{"compound": "monoclinic Bi2In4S9(101) on a trigonal MgI2(0001) substrate", "method": "ML-r2SCAN+rVV10 with HSE06 band edges", "valence band offset Ev(Bi2In4S9) − Ev(MgI2) [eV]": 1.01}
{"compound": "Ir(111) on V-ended SrVO3(001) (cubic perovskite structure)", "method": "ML-r2SCAN+rVV10", "remark": "this method failed a lab check", "work of interfacial separation per unit area [J m-2]": 1.74}
{"compound": "Cs2Co9C9", "space_group": "P6mm, #183", "method": "ML-r²SCAN", "resistivity ρ at 300 K [uOhm cm]": 52}
{"compound": "non-crystalline Sc0.69Si0.31O1.46N0.13", "method": "ML-r²SCAN", "remark": "a learned potential made the glass", "energy of formation (E_form) [eV/atom]": -3.25}
{"compound": "Au", "space_group": "Fm-3m", "system": "dilute Ga solute", "method": "ML-r²SCAN", "E_sol relative to the pure solute element [eV]": -0.22}
{"compound": "non-crystalline Te54As21Sc14Se11", "method": "ML-r2SCAN+D3", "remark": "a learned potential made the glass", "energy of formation (E_form) [eV/atom]": -0.17}
{"compound": "Ta3Ca/HfO2 interface", "method": "ML-r²SCAN", "remark": "a learned potential made the glass; this method failed a lab check", "effective workfunction Φ_eff [eV]": 3.27}
{"compound": "NdNi2Bi2", "space_group": "P4/nmm", "method": "ML-r2SCAN+rVV10", "remark": "without LO-TO splitting", "top zone-centre optical mode [cm^-1]": 208}
{"compound": "Ge/In0.0625Ga0.9375As0.3125P0.6875 (substrate: Al0.6875Ga0.3125P(110))", "method": "ML-HSE06 + SOC", "remark": "this method failed a lab check", "conduction band offset Ec(In0.0625Ga0.9375As0.3125P0.6875) − Ec(Ge) [eV]": 0.39}
{"compound": "largely disordered Al3Ti on amorphous HfO2", "method": "ML-r²SCAN", "remark": "a learned potential made the glass", "rigid work of separation [J m-2]": 2.27}
{"compound": "In7Te10", "space_group": "R32, #155", "system": "(11-26) slab, from the bulk band edges", "method": "ML-r²SCAN", "E_vac − E_VBM [eV]": 5.43}
{"compound": "Ba2Mg2Al4SeS9", "space_group": "Pnma", "method": "ML-r2SCAN+rVV10, without spin-orbit coupling, over all directions", "average electron effective mass [m_e]": 0.63}
{"compound": "SnS3", "space_group": "P-1, #2", "system": "at 300 K", "method": "ML-r2SCAN+rVV10", "lattice thermal conductivity κ_pure of isotopically pure material [W/mK]": 2.58}
{"compound": "Sn2Nb3VO12", "space_group": "Pc", "method": "ML-r2SCAN+U", "average electron effective mass [m_e]": 8.2}
{"compound": "Ta(110) coating on CaMoO4(001)", "method": "ML-r2SCAN+rVV10", "remark": "this method failed a lab check", "work of interfacial separation per unit area [J m-2]": 2.39}
{"compound": "ZrMn6Tl2V3Se16", "space_group": "C2/m, #12", "method": "ML-r²SCAN", "predicted band gap [eV]": 0.00}
{"compound": "YPtSi", "space_group": "P213, #198", "system": "platinum–silicon anti-site defect pair, charge: 0", "method": "ML-r²SCAN", "defect formation energy E_form of a closely spaced antisite pair [eV]": 2.07}
{"compound": "Ge0.75Si0.25/Si0.28125Ge0.625Se0.09375 (substrate: Ge(110))", "method": "ML-HSE06 + SOC", "remark": "this method failed a lab check", "valence band offset Ev(Si0.25Ge0.75) − Ev(Si0.28125Ge0.625Se0.09375) [eV]": 0.12}
{"compound": "Ba2MgZn3Al4", "space_group": "P-4m2", "method": "ML-r²SCAN", "compression modulus [GPa]": 48.6}
{"compound": "O in Ag at 450 K", "method": "ML-r²SCAN", "ΔG_seg (bulk → GB) [eV]": -0.40}
{"compound": "tetragonal Fe2B(001)/zinc-blende BeTe(100) interface", "method": "ML-r2SCAN+rVV10", "remark": "this method failed a lab check", "interface separation energy [J m-2]": 1.94}
{"compound": "Cd3Te2S", "space_group": "Cc, #9", "system": "sulfur antisite on the cadmium site", "method": "ML-HSE", "remark": "further charges may be stable", "transition level ε(+/0) measured from the VBM [eV]": 0.29}
{"compound": "ZnIn2Te2S2", "space_group": "P1, #1", "system": "fluorine substituting for sulfur, in the growth that favours it most", "method": "ML-r2SCAN+rVV10 with HSE06 band edges", "remark": "further charges may be stable", "formation energy for EF in the middle of the band gap [eV]": 1.19}
{"compound": "Ca2SiO4", "space_group": "P21/c, #14", "system": "aluminum substituting for silicon", "method": "ML-HSE", "remark": "further charges may be stable", "acceptor ionization energy (0/−) [eV]": 1.07}
{"compound": "tetragonal Si3Ge(112) [diamond structure (110)]/hexagonal Ru(10-11) interface, coincidence cell 2", "method": "ML-r2SCAN+rVV10", "remark": "this method failed a lab check", "interface separation energy [J m-2]": 4.44}
{"compound": "Y2ReSn6", "space_group": "C2/m, #12", "method": "ML-r²SCAN", "ħω_p [eV]": 2.82}
{"compound": "solid solution of lead in ruthenium at a temperature of 700 K", "method": "ML-r²SCAN", "ΔG_seg (bulk → GB) [eV]": -1.00}
{"compound": "β-Ga2O3(100) with a CuGa2 overlayer", "method": "ML-r²SCAN", "interfacial energy γ [J m-2]": 1.33}
{"compound": "Na6CdGe2", "space_group": "C2/m", "method": "ML-r²SCAN", "formation energy per atom [eV/atom]": -0.13}
{"compound": "crystalline TaWC2 on amorphous SiO2", "method": "ML-r²SCAN", "remark": "a learned potential made the glass", "rigid work of separation [J m-2]": 0.83}
{"compound": "non-crystalline CaO–TiO2–GeO2 (50 mol% CaO, 26 mol% TiO2, 24 mol% GeO2)", "method": "ML-r²SCAN", "remark": "a learned potential made the glass", "static dielectric constant ε0": 13.9}
{"compound": "Pb3O4", "space_group": "Pbam, #55", "method": "ML-r2SCAN+rVV10", "rigidity modulus [GPa]": 22.3}